Machine-learning estimates, not calculations

Compound & Symmetry & Case & Functional & Remark & Result \\
\hline
monoclinic HfO2 & - & P_Hf-O_i pair & surrogate HSE06 & shallow levels aren't counted & transition level above valence band (+1/-1) 2.05 eV \\
4H-SiC & P63mc & Ga on Si's site next to interstitial Be & ML-estimated HSE06 & - & binding energy (positive if they attract) (between neutral defects) 2.31 eV \\
zinc blende BAs & - & migration of the Ta interstitial, q = +1 & ML-predicted r2SCAN & - & migration barrier 2.73 eV \\
CuAu-I ordered InGaAs2 & P-4m2 & Li on Ga's site next to Sr on In's site, an ordered alloy & surrogate HSE06 & - & binding energy (positive if they attract) (Li_Ga(-1) + Sr_In(-1) → Li_Ga–Sr_In(-2)) -0.11 eV \\
sapphire (Al2O3) & - & Be_Al-Ti_Al pair & ML-HSE06 & - & binding energy (positive if they attract) (Be_Al(-1) + Ti_Al(+1) → Be_Al–Ti_Al(0)) 0.77 eV \\
α-quartz GeO2 & - & migration of the Te interstitial, q = +1 & ML-HSE06 & - & migration barrier 0.76 eV \\
wurtzite AlN & - & Sn_Al-Zn_Al pair & surrogate HSE06 & - & binding energy (positive if they attract) (Sn_Al(+1) + Zn_Al(0) → Sn_Al–Zn_Al(+1)) 0.1 eV \\
zinc blende AlAs & - & migration of the Pd interstitial, q = +2 & surrogate HSE06 & - & migration barrier 0.87 eV \\